| compound | space group | case | theory | remark | result |
|---|---|---|---|---|---|
| Pd7PtGa2 | I4/mmm | - | ML-r2SCAN | - | plasma energy 4.2 eV |
| Hf2VAl | P4/mmm | - | ML-r2SCAN | - | shear modulus 61 GPa |
| junction between Ga0.75In0.25Sb and InSb0.0625As0.9375 grown on GaSb(001) | - | - | ML-HSE06 + spin-orbit coupling | this method failed a lab check | valence band step from InAs0.9375Sb0.0625 to In0.25Ga0.75Sb 0.6 eV |
| LiAlC | R-3m | - | ML-r2SCAN+rVV10 | - | compression modulus 117 GPa |
| a-Ge10Si49Sb41 | - | - | ML-r2SCAN+rVV10 | a learned potential made the glass | volumetric mass density 4.7 g cm⁻³ |
| TmNi2Al3 | P6/mmm | - | ML-r2SCAN | - | electron-phonon resistivity at 300 K 15 μΩ cm |
| a-Ge63As5Se32 | - | - | ML-r2SCAN+rVV10 | a learned potential made the glass | volumetric mass density 4.9 g cm⁻³ |
| Zr6Mo3IrRh2(110) slab | Fm-3m | - | ML-RPBE | - | RPBE adsorption energy of O -2.4 eV |
| bilayer of Ta3SiTe6 | - | - | ML-r2SCAN+rVV10 | this method failed a lab check | W_sep 0.36 J/m² |
| cubic NiMnSb(100)/cubic copper niobium sulfide (110) interface | - | - | ML-r2SCAN+rVV10 with HSE06 band edges | this method failed a lab check | barrier height Φ_Bn 1.0 eV |
| Li6CaI8 | Fm-3m | - | ML-r2SCAN+rVV10 | - | m_e* 0.6 mₑ |
| Hf6Ti2V2N9 | P4/nmm | - | ML-r2SCAN | - | electron-phonon resistivity at 300 K 35 μΩ cm |
| GaP | Fm-3m | (100) surface | an ML model of the study of adsorption in HSE06+D4 (starting from r2SCAN+rVV10's structures) | - | adsorption energy ΔE_S calculated with HSE06+D4 -0.3 eV |
| Ta2GeBi3 | Pm | - | ML-r2SCAN+rVV10 | - | estimated E_g 0.0 eV |
| iridium ditelluride/1L platinum diselenide contact | - | - | ML-r2SCAN+rVV10 | - | energy per unit area to separate the interface into unrelaxed slabs 0.4 J/m² |
| U4BC2 | Cmcm | B/U site exchange, charge: 0 | ML-r2SCAN | - | E_f (close antisite pair) 5.4 eV |
| Ca3Al3SbSi2O14 | P321 | point defect H_i, under the most favorable growth conditions for the defect | ML-r2SCAN with HSE06 band edges | further charges may be stable | defect formation energy with E_F halfway between the VBM and CBM 0.8 eV |
| Ba3Sr3Sb4O12(100) slab | C2/c | - | ML-r2SCAN | - | valence band maximum below the vacuum level 4.8 eV |
| Lu2IrO6 | P4_2/mnm | - | ML-r2SCAN0 | - | enthalpy of formation -2.5 eV atom⁻¹ |
| SnCrO2 | R-3m | - | ML-HSE06 | - | estimated E_g 0.0 eV |
| rhombohedral nickel titanate (0001) on cuprite cuprous oxide (110) | - | - | ML-r2SCAN+rVV10 with HSE06 band edges | - | valence band step from Cu2O to NiTiO3 -1.9 eV |
| Nb2CS2/1L gallium selenide contact | - | - | ML-r2SCAN+rVV10 with HSE06 band edges | this method failed a lab check | barrier height Φ_Bn 2.2 eV |
| La2VS4 | R-3m | - | ML-HSE06+D3 | - | estimated E_g 2.0 eV |
| Zr8O15H2 | Pmm2 | - | ML-r2SCAN | - | hole effective mass m_h* 4 mₑ |